Output of a DFT surrogate for materials that may not exist (not first-principles results).

crystal; functional; remark; ideal work of separation with unrelaxed surfaces [J/m2]
a-SiO2 with a crystalline Ni3TlN4 metal gate; ML-r2SCAN meta-GGA; a learned potential made the glass; 0.51
a-ZrO2 with a crystalline CuV metal gate, with 4.5 interfacial O atoms per nm²; ML-r2SCAN meta-GGA; a learned potential made the glass; 3.25
a-HfO2 with a TaNi metal gate; ML-r2SCAN meta-GGA; a learned potential made the glass; 3.02
a-ZrO2 with an Ir3Mg metal gate, with 4.5 interfacial O atoms per nm²; ML-r2SCAN meta-GGA; a learned potential made the glass; 3.57
a-Al2O3 with a largely disordered Zn metal gate, with 2 interfacial O atoms per nm²; ML-r2SCAN meta-GGA; a learned potential made the glass; 1.91
a-HfO2 with a largely disordered W3Zr metal gate; ML-r2SCAN meta-GGA; a learned potential made the glass; 3.61
a-HfSiO4 with a Zn3Cd metal gate; ML-r2SCAN meta-GGA; a learned potential made the glass; 0.38
a-ZrO2 with a largely disordered Au3Cr metal gate, with 2 interfacial O atoms per nm²; ML-r2SCAN meta-GGA; a learned potential made the glass; 2.15
a-Al2O3 with a Mo3Y metal gate; ML-r2SCAN meta-GGA; a learned potential made the glass; 2.86
a-Al2O3 with a MoSi3 metal gate; ML-r2SCAN meta-GGA; a learned potential made the glass; 1.28
a-HfSiO4 with a Ba3Hf metal gate; ML-r2SCAN meta-GGA; a learned potential made the glass; 2.63
Pd3Sc on amorphous Al2O3 with 2 O/nm² between them; ML-r2SCAN meta-GGA; a learned potential made the glass; 2.78